Surrogate-model predictions

cadmium telluride CdTe, I–Sc complex (I_Te–Sc_Cd)
functional: surrogate DFT-HSE06
binding energy of the complex (isolated defects minus complex) for p-type limit, E_F = E_v: -0.28 eV

ordered Hf0.5Zr0.5O2 (space group Pc), La–Si complex (La_Hf–Si_O), atomically ordered alloy
functional: surrogate DFT-HSE06
binding energy of the complex (isolated defects minus complex) for (La_Hf-Si_O)⁻³ from La_Hf⁻¹ + Si_O⁻²: -0.35 eV

monoclinic ZrO2 (space group P2_1/c), N–Ni complex (N_O–Ni_i)
functional: estimated DFT-HSE06
binding energy of the complex (isolated defects minus complex) for (N_O-Ni_i)⁺¹ from N_O⁻¹ + Ni_i⁺²: 1.16 eV

tetragonal SrTiO3 (space group I4/mcm), C on O's site next to interstitial H
functional: ML-DFT-HSE06
binding energy of the complex (isolated defects minus complex) for E_F = E_v + E_g/2: 0.12 eV

hexagonal La2O3 (space group P-3m1), Al on La's site next to interstitial Na
functional: ML-predicted DFT-HSE06
binding energy of the complex (isolated defects minus complex) for n-type limit, E_F = E_c: 0.48 eV

monoclinic HfO2, In–Mo complex (In_Hf–Mo_Hf)
functional: ML-estimated DFT-HSE06
binding energy of the complex (isolated defects minus complex) for (In_Hf-Mo_Hf)⁻² from In_Hf⁻¹ + Mo_Hf⁻¹: -0.17 eV

2H-MoS2 (space group P6_3/mmc), defect pair of a substitutional Re impurity at the Mo site and a vanadium interstitial
functional: ML-estimated DFT-HSE06
binding energy of the complex (isolated defects minus complex) for neutral pair from neutral constituents: 0.59 eV

rhombohedral LaAlO3 (space group R-3c), Ta on Al's site next to interstitial Ni
functional: ML-predicted DFT-HSE06
remark: shallow levels aren't counted
trap level E_t − E_v (+1/0): 4.72 eV

4H-SiC (space group P6_3mc), In–Si complex (In_C–Si_C)
functional: ML-predicted DFT-HSE06
binding energy of the complex (isolated defects minus complex) for E_F = E_v + E_g/2: 0.23 eV

Ge, defect pair of a substitutional vanadium impurity and a Li interstitial
functional: surrogate DFT-HSE06
binding energy of the complex (isolated defects minus complex) for (vanadium_Ge-Li_i)⁰ from vanadium_Ge⁻¹ + Li_i⁺¹: 0.59 eV

bcc Ta (space group Im-3m), diffusion of the Ga_Ta-Va_Ta complex
functional: ML-DFT-r2SCAN
migration barrier: 0.93 eV

ordered zinc-blende In0.5Ga0.5As (space group P-4m2), migration of the Se interstitial, neutral
functional: ML-predicted DFT-r2SCAN
migration barrier: 0.6 eV